A fitted model's guesses for real and hypothetical materials (not first-principles results):

ML-HSE06 run on RbScTe2 (R-3m, no. 166) finished: estimated bandgap energy = 1.54 eV